Estimates from a network trained on simulations for known or invented materials

compound & symmetry & functional & elastic constant (C33) [GPa] \\
\hline
Hf2In3Cu7AgMo & P3m1 & ML-r2SCAN & 212 \\
AgCu2SiI8 & P-1 & ML-r2SCAN & 23 \\
La5Zn3Bi10Pd2 & I4/mmm & ML-r2SCAN+rVV10 & 87 \\
SrSc4Ag5 & I4/mmm & ML-r2SCAN & 103 \\
CoGa2TeO6 & C2/c & ML-r2SCAN & 235 \\
Al9Ge2Te16Se & R3 & ML-r2SCAN+rVV10 & 39 \\
MgAg2Ta2 & Pmmn & ML-r2SCAN & 175 \\
La2Co3IrSb4 & P-4m2 & ML-r2SCAN & 176 \\
Dy8Th2SiSe6S3 & P-4m2 & ML-r2SCAN & 159 \\
BaIr4Se8 & C2/m & ML-r2SCAN+rVV10 and r2SCAN & 170 \\
CaMg2ZrO6 & R3 & ML-r2SCAN & 189 \\
Sr2Rh3Ir & R-3m & ML-r2SCAN & 200 \\